Estimated by a model fitted to DFT

ML-r2SCAN+rVV10 predicts that a film of titanium carbide (100) on technetium(10-10) has a work of separation of 3.64 J/m².
ML-r2SCAN+rVV10 gives a film of cobalt distannide (101) on niobium(110) a work of separation of 3.12 J/m².